Approximate values from a learned model.

## ScTi3P4 (Pm-3m)
ML-r2SCAN meta-GGA results
bulk modulus: 136 GPa

## Ba3Au2P4 (Cmcm)
ML-r2SCAN meta-GGA results
bulk modulus: 54 GPa

## RbS2 (P21/c)
ML-r2SCAN meta-GGA results
bulk modulus: 14 GPa

## H2Zn2O3 (P21/c)
ML-r2SCAN meta-GGA results
bulk modulus: 62 GPa

## WRe3ON7H4 (Pmc21)
ML-r2SCAN meta-GGA results
bulk modulus: 140 GPa

## Be2SnSiP4 (I-42m)
ML-r2SCAN meta-GGA results
bulk modulus: 88 GPa

## KZr4Sb2HO14 (P-1)
ML-r2SCAN meta-GGA results
bulk modulus: 81 GPa

## La3ZrS (Pm-3m)
ML-r²SCAN+rVV10 results
bulk modulus: 55 GPa

## Cd3Zn2TeS4 (Imm2)
ML-r²SCAN+rVV10 results
bulk modulus: 60 GPa

## TiMn2VO9 (C2/c)
ML-r²SCAN+U results
bulk modulus: 93 GPa

## Sc5Al7Ag (P4/mmm)
ML-r2SCAN meta-GGA results
bulk modulus: 86 GPa

## Ti3Ag2 (P-3m1)
ML-r2SCAN meta-GGA results
bulk modulus: 112 GPa

## Pd3Ni2Au3 (Immm)
ML-r2SCAN meta-GGA results
bulk modulus: 171 GPa

## ZrIn6Zn (P4/mmm)
ML-r2SCAN meta-GGA results
bulk modulus: 61 GPa

## La2MgRh4Pt3 (P-4m2)
ML-r2SCAN meta-GGA results
bulk modulus: 149 GPa

## HfAs2SnC (P4/mmm)
ML-r2SCAN meta-GGA results
bulk modulus: 92 GPa